Rough figures, taken from calculations and perturbed at random

wurtzite AlN, C_N-Hf_Al pair by approximate HSE06 => complex binding energy, C_N(-1) + Hf_Al(+1) → C_N–Hf_Al(0) 0.64 eV
monoclinic HfO2 (P21/c), Al on Hf's site next to interstitial Cu by approximate HSE06 => binding energy (positive if they attract) (Al_Hf(0) + Cu_i(+2) → Al_Hf–Cu_i(+2)) 2.09 eV
zinc-blende GaP (F-43m), substitutional O on the P site directly beside a vacancy on the P sublattice by approximate HSE06 (remark: O_P–v_P(-1) can rearrange into a lower defect; the host may rearrange around O_P–v_P(-1); O_P–v_P(-2) can rearrange into a lower defect; O_P–v_P can rearrange into a lower defect) => E(-1/-2) − E_VBM 2.3 eV
3C-SiC (F-43m), Al_Si-Al_Si pair by approximate HSE06 (remark: Al_Si(0) may not be converged) => binding energy in the neutral charge state -0.12 eV
Sc2O3 (Ia-3), interstitial Ge atom, q = 0, bixbyite by approximate r2SCAN => long-range migration barrier (in all three dimensions) 0.84 eV
In2O3, interstitially diffusing S with charge +2, bixbyite by approximate r2SCAN => activation energy for migration (in all three dimensions) 1.46 eV
zircon, ZrSiO4, vacancy of Zr next to interstitial H by approximate HSE06 (remark: v_Zr(-4) may not be converged) => binding energy at E_F = mid-gap 2.83 eV
wurtzite GaN (P63mc), single N vacancy next to the O_N substitutional defect by approximate HSE06 => ε(+2/+1) above the valence band maximum 2.52 eV
β-Ga2O3, single Fe atom replacing Ga immediately neighbouring a single Si atom replacing Ga by approximate HSE06 => thermodynamic +1/0 level above the valence band 3.41 eV
diamond cubic Si (Fd-3m), complex of Sb replacing a Si atom and a F_i interstitial by approximate HSE06 => +2/0 thermodynamic level (from VBM) 0.13 eV
α-Al2O3, F_O-La_Al complex by approximate HSE06 => binding energy (positive if they attract) (F_O(-1) + La_Al(0) → F_O–La_Al(-1)) 1.38 eV
α-quartz SiO2, C on the Si sublattice with interstitial O as its nearest neighbour by approximate HSE06 (remark: the host may rearrange around C_Si–O_i(+2)) => thermodynamic charge transition level (+2/+1) from the valence band 0.23 eV
hexagonal La2O3, complex of Al substituting for La and a vacant O site by approximate HSE06 => transition level above valence band (-1/-2) 4.56 eV
quartz-type GeO2, F substituting O and migrating via a O vacancy with charge +3 by approximate r2SCAN (remark: The guest and the vacancy have formal charges of one sign, so they may repel, and be kept together only by the definition; In r2SCAN a form with the empty site further from the guest, or the host further rearranged, lies up to 0.2 eV below the lowest compact form) => migration barrier (along [0 0 1]) 2.07 eV